- 4H-SiC(000$\bar{1}$) contacted by YPt$_3$: ML-r2SCAN with HSE06 band edges (remark: this method failed a lab check) n-SBH 1.17 eV
- O-terminated diamond(111) contacted by ZrH: ML-r2SCAN with HSE06 band edges (remark: this method failed a lab check) n-SBH 3.87 eV
- 4H-SiC(000$\bar{1}$) contacted by VPd$_2$: ML-r2SCAN with HSE06 band edges (remark: this method failed a lab check) n-SBH 1.17 eV
- CdS(0001) contacted by TiB: ML-r2SCAN with HSE06 band edges (remark: this method failed a lab check) n-SBH -0.26 eV